Machine-learning estimates, not calculations

[ML-predicted r2SCAN+rVV10] TaN(100) (Fm-3m)/Cu3Ge(001) (Pmmn) stack: work of interfacial separation = 2.12 J/m^2
[ML-predicted r2SCAN+rVV10] RuB2(001) (Pmmn)/ZrC(100) (Fm-3m) stack: work of interfacial separation = 2.44 J/m^2
[ML-predicted r2SCAN+rVV10] Li(110) (Im-3m)/TiB2(10-12) (P6/mmm) stack: work of interfacial separation = 2.79 J/m^2
[ML-predicted r2SCAN+rVV10] Pb(100) (Fm-3m)/HfO2(10-1) (P21/c) stack (remark: this method failed a lab check: work of separation): work of interfacial separation = 0.59 J/m^2
[ML-predicted r2SCAN+rVV10] Cu2GeTe3(010) (Imm2)/Gd2Ti2O7(110) (Fd-3m) stack (remark: this method failed a lab check: work of separation): work of interfacial separation = 0.43 J/m^2
[ML-predicted r2SCAN+rVV10] SrPd5(11-21) (P6/mmm)/Mg(10-10) (P63/mmc) stack: work of interfacial separation = 2.92 J/m^2
[ML-predicted r2SCAN+rVV10] NiAl(110)/CaMoO4(001) stack (remark: this method failed a lab check: a work of adhesion's change between two substrates): work of separation (WoS) = 0.8 J/m^2
[ML-predicted r2SCAN+rVV10] TaON(100) (P21/c)/Rb2TeCl6(100) (Fm-3m) stack: work of interfacial separation = 0.42 J/m^2
[ML-predicted r2SCAN+rVV10] Sr4As2O(101) (I4/mmm)/CaCd2Sb2(10-11) (P-3m1) stack: work of interfacial separation = 1.21 J/m^2
[ML-predicted r2SCAN+rVV10] YPt2(111) (Fd-3m)/K2MgH4(001) (I4/mmm) stack (remark: this method failed a lab check: work of separation): work of interfacial separation = 0.97 J/m^2
[ML-predicted r2SCAN+rVV10] Cmcm YGe(010) on Cmmm Ta5B6(010): work of interfacial separation = 3.49 J/m^2
[ML-predicted r2SCAN+rVV10] SrMg2N2(0001) (P-3m1)/Ba2PCl(01-12) (R-3m) stack: work of interfacial separation = 0.38 J/m^2
[ML-predicted r2SCAN+rVV10] CoGa(110) (Pm-3m)/Y2BiO2(001) (I4/mmm) stack: work of interfacial separation = 2.76 J/m^2
[ML-predicted r2SCAN+rVV10] ThNi2(10-11) (P6/mmm)/ThO2(111) (Fm-3m) stack (remark: this method failed a lab check: work of separation): work of interfacial separation = 1.31 J/m^2
[ML-predicted r2SCAN+rVV10] P42/mnm TaO2(100) on Pnma NiSi(001): work of interfacial separation = 1.42 J/m^2
[ML-predicted r2SCAN+rVV10] Fe(110)/Ti-terminated Ti3SiC2(0001) stack (remark: this method has passed no lab check, and failed one on pairs that react): work of separation (WoS) = 4.69 J/m^2
[ML-predicted r2SCAN+rVV10] Sm(0001) (P63/mmc)/InTe(111) (Fm-3m) stack: work of interfacial separation = 2.13 J/m^2
[ML-predicted r2SCAN+rVV10] Gd3BiO3(100) (C2/m)/GaP(100) (F-43m) stack: work of interfacial separation = 1.11 J/m^2
[ML-predicted r2SCAN+rVV10] I4/mmm TiGa3(001) on P4/nmm WO3(001) (remark: this method failed a lab check: work of separation): work of interfacial separation = 1.53 J/m^2
[ML-predicted r2SCAN+rVV10] Hf3Si2(100) (P4/mbm)/SiO2(100) (I-42d) stack (remark: this method failed a lab check: work of separation): work of interfacial separation = 2.97 J/m^2
[ML-predicted r2SCAN+rVV10] Fm-3m Cu(111) on I41/amd Sn(101): work of interfacial separation = 2.1 J/m^2
[ML-predicted r2SCAN+rVV10] Fm-3m Pt(110) on P-6m2 WC(10-11): work of interfacial separation = 5.08 J/m^2
[ML-predicted r2SCAN+rVV10] Hf3Si2(100) (P4/mbm)/Fe(110) (Im-3m) stack: work of interfacial separation = 3.93 J/m^2
[ML-predicted r2SCAN+rVV10] I4/mmm Ba2ZrO4(110) on Pnma SrZnO2(001): work of interfacial separation = 1.43 J/m^2